Approximate values: calculated results with some random noise added.

What does approximate DFT-r2SCAN give for the migration barrier (in all three dimensions) of diffusion of interstitial Sb in rock salt MgO (+5 charge state) (remark: 1 of the search's elastic bands or relaxations gave no result, which could hide a lower path; In r2SCAN another form that isn't compact lies up to 0.5 eV below the one that the barrier counts from)? 4.03 eV.
For PtS2 on PtSeTe (remark: this method failed a lab check: barrier for holes), the hole barrier from the lower sheet into the upper expected from approximate r2SCAN+rVV10 with HSE06 band edges is 1.55 eV.
Q: What is the approximate DFT-r2SCAN transition level above valence band (-1/-2) for a complex of a vacancy on the O sublattice and Sr replacing Hf in monoclinic ordered Hf₀.₅Zr₀.₅O₂ (Pc, an ordered alloy)? A: about 4.04 eV.
For the Mg–vacancy pair moving on the Ag sublattice in fcc Ag, the approximate DFT-r2SCAN solute-vacancy binding energy (positive if they attract) is 0.0 eV.
The approximate DFT-HSE06 result for the transition level above valence band (+3/+2) of a complex of a vacancy on the O sublattice and Al replacing Mg in cubic MgO (Fm3̄m) is 1.95 eV.
With the approximate DFT-r2SCAN functional, the lowest energy found relative to the nearest pair (charge -2, 4.56 Å apart) for a complex of Ti replacing Zr and Ca replacing Zr in m-ZrO₂ works out to about 0.42 eV.
With the approximate DFT-HSE06 functional, the metastable transition level above valence band (+2/+1) for a complex of a H interstitial and In replacing Cd in sphalerite-type CdTe works out to 1.3 eV.
When a vertical MoTeS/WSeTe heterostructure of monolayers (remark: unreliable, as it has next to no gap; this method failed a lab check: barrier for holes) is treated with approximate r2SCAN+rVV10 with HSE06 band edges, the hole barrier from the lower sheet into the upper is 1.6 eV.
Approximate DFT-HSE06 predicts the metastable transition level below conduction band (+3/+2) for a complex of interstitial O and interstitial O in monoclinic ordered Hf₀.₅Zr₀.₅O₂ (Pc, an ordered alloy) to be about 4.19 eV.
The approximate r2SCAN+rVV10 with HSE06 band edges functional places the conduction offset (film less substrate) for AlN(101̄0)/AlTaO₄(010) at about 2.68 eV.
For the migration barrier (in all three dimensions) of diffusion of interstitial Al in zinc blende GaSb (+1 charge state), approximate DFT-r2SCAN yields 1.76 eV.
Result for a complex of a vacancy on the O sublattice and Al replacing La in hexagonal La₂O₃ (P3̄m1), approximate DFT-HSE06 level, transition level above valence band (-1/-2): 5.02 eV.
